formula, symmetry, system, functional, remark, result
InAl3N4, #8, "N on the In site, in the growth environment that most promotes this defect", ML-r²SCAN with HSE06 band edges, further charges may be stable, formation energy with Fermi level at valence band top (charge -1) 9.43 eV
LiV3(SO4)2(OH)6, I-43d, -, ML-r²SCAN+U, -, gap slope with pressure -17 meV/GPa
V2O5, C2, -, ML-r²SCAN shifted to the HSE06 gap, -, direct absorption at 589 nm 0.0 per μm
CdTiOCl, P4/nmm, -, ML-r2SCAN, -, Young's modulus 46.3 GPa